Surrogate-model predictions

ML-predicted r²SCAN+rVV10 predicts that the hexagonal zirconium(0001)/trigonal Mg₄Nb₂O₉(0001) interface (remark: this method failed a lab check: work of separation) has an interfacial work of separation of 1.45 J/m^2.

ML-predicted r²SCAN+rVV10 gives the cubic NbIr₃(111)/hexagonal ThNi₂(101̄0) interface an interfacial work of separation of 4.29 J/m^2.

ML-predicted r²SCAN+rVV10 predicts that the tetragonal Zr₂Ni(110)/hexagonal Pt₂Si₃(0001) interface has an interfacial work of separation of 4.03 J/m^2.

ML-predicted r²SCAN+rVV10 gives the tetragonal diplatinum silicide (100)/cubic Mg₃NF₃(100) interface (remark: this method failed a lab check: work of separation) an interfacial work of separation of 1.31 J/m^2.

ML-predicted r²SCAN+rVV10 predicts that Pmmn Cu3Sn(100) on Pca21 Bi2MoO6(120) (remark: this method failed a lab check: work of separation) has an interfacial work of separation of 0.88 J/m^2.

ML-predicted r²SCAN+rVV10 predicts that the tetragonal CoPt(001)/tetragonal Zr₂Ni(110) interface has an interfacial work of separation of 5.1 J/m^2.

ML-predicted r²SCAN+rVV10 predicts that R-3m TlBiS2(10-14) on Pm-3m Mg3NF3(100) has an interfacial work of separation of 0.91 J/m^2.

ML-predicted r²SCAN+rVV10 gives the cubic PrHg(111)/cubic YMg(100) interface an interfacial work of separation of 2 J/m^2.

ML-predicted r²SCAN+rVV10 predicts that the cubic CuAu₃(100)/orthorhombic Ir₂Si(100) interface has an interfacial work of separation of 3.55 J/m^2.

ML-predicted r²SCAN+rVV10 predicts that the hexagonal zirconium diboride (0001)/cubic ZrRh₃(111) interface has an interfacial work of separation of 5.61 J/m^2.

ML-predicted r²SCAN+rVV10 gives P4/nmm TaMoN(001) on Fddd Sc2Se3(001) (remark: this method failed a lab check: work of separation) an interfacial work of separation of 0.89 J/m^2.

ML-predicted r²SCAN+rVV10 gives Fm-3m LaH2(110) on P21/c Pd7Se2(001) an interfacial work of separation of 2.98 J/m^2.

ML-predicted r²SCAN+rVV10 gives the cubic germanium(100)/cubic gallium phosphide (100) interface an interfacial work of separation of 1.63 J/m^2.

ML-predicted r²SCAN+rVV10 gives the cubic trinickel silicide (100)/cubic V₃Sn(100) interface an interfacial work of separation of 4.86 J/m^2.

ML-predicted r²SCAN+rVV10 gives the cubic TmTl(100)/rhombohedral zinc hexafluorostannate (112̄0) interface (remark: this method failed a lab check: work of separation) an interfacial work of separation of 4.37 J/m^2.

ML-predicted r²SCAN+rVV10 gives the hexagonal Ta₂GaC(0001)/orthorhombic zirconium monogermanide (110) interface an interfacial work of separation of 3.56 J/m^2.

ML-predicted r²SCAN+rVV10 predicts that the trigonal cadmium metaarsenate (101̄0)/tetragonal zirconia(001) interface has an interfacial work of separation of 2.49 J/m^2.

ML-predicted r²SCAN+rVV10 predicts that silver(111) in contact with indium oxide (112̄0) (corundum type) (remark: this method failed a lab check: a work of adhesion's change between two substrates) has an interfacial work of separation of 1.08 J/m^2.

ML-predicted r²SCAN+rVV10 predicts that the tetragonal platinum(II) sulfide (100)/rhombohedral Ge₄As₂Te₇(0001) interface has an interfacial work of separation of 1.11 J/m^2.

ML-predicted r²SCAN+rVV10 predicts that the cubic Sr₃SnO(100)/orthorhombic iron diselenide (010) interface (remark: this method failed a lab check: work of separation) has an interfacial work of separation of 1.8 J/m^2.

ML-predicted r²SCAN+rVV10 predicts that the tungsten(110) (Im3̄m)/hexagonal BaTiSi₃O₉(0001) interface (remark: this method failed a lab check: work of separation) has an interfacial work of separation of 1.97 J/m^2.

ML-predicted r²SCAN+rVV10 predicts that the orthorhombic AlGaN₂(010) [wurtzite (10-10)]/hexagonal potassium antimonide (0001) interface has an interfacial work of separation of 1.12 J/m^2.

ML-predicted r²SCAN+rVV10 predicts that the monoclinic Ni₃Sn₄(001)/monoclinic Ni₅Ge₃(100) interface has an interfacial work of separation of 2.65 J/m^2.

ML-predicted r²SCAN+rVV10 predicts that CuAu(101) in contact with Ta-ended aluminium diboride-structured tantalum diboride (0001) (remark: this method has passed no lab check, and failed one on pairs that react) has an interfacial work of separation of 3.99 J/m^2.

ML-predicted r²SCAN+rVV10 gives Fm-3m LaH2(111) on Fd-3m Ca2Nb2O7(110) (remark: this method failed a lab check: work of separation) an interfacial work of separation of 1.09 J/m^2.

ML-predicted r²SCAN+rVV10 predicts that the cubic sodium telluride (110)/monoclinic scandium tantalate (110) interface has an interfacial work of separation of 0.75 J/m^2.

ML-predicted r²SCAN+rVV10 predicts that the cubic ytterbium(100)/orthorhombic gadolinium orthogallate (100) interface (remark: this method failed a lab check: work of separation) has an interfacial work of separation of 1.35 J/m^2.

ML-predicted r²SCAN+rVV10 gives the orthorhombic dicalcium stannide (100)/orthorhombic red lead (100) interface an interfacial work of separation of 2.3 J/m^2.

ML-predicted r²SCAN+rVV10 gives the hexagonal aluminum diboride (101̄2)/cubic nickel monoaluminide (110) interface an interfacial work of separation of 2.68 J/m^2.

ML-predicted r²SCAN+rVV10 gives the cubic CoGa(110)/cubic TaIr₃(100) interface an interfacial work of separation of 4.75 J/m^2.

ML-predicted r²SCAN+rVV10 predicts that the cubic tantalum nitride (100)/tetragonal CoPt(100) interface has an interfacial work of separation of 3.17 J/m^2.

ML-predicted r²SCAN+rVV10 predicts that the tetragonal zirconium monosulfide (001)/orthorhombic bismuth indate (110) interface (remark: this method failed a lab check: work of separation) has an interfacial work of separation of 0.87 J/m^2.